Neural-network predictions

At the ML-DFT (r2SCAN) level, the (011) surface of LaCuSe2 (P21/c) shows a surface energy σ of 0.47 J m⁻². At the ML-r2SCAN+rVV10 level, the (310) surface of Ti6Mn2O15 (C222) shows a surface energy σ of 1.03 J m⁻². At the ML-DFT (r2SCAN) level, a (010) slab of Er2Pd9Ca3 (C2/c) shows a surface energy σ of 1.23 J m⁻². At the ML-DFT (r2SCAN) level, a (100) slab of InAl2N3 (Cm) shows a surface energy σ of 1.94 J m⁻².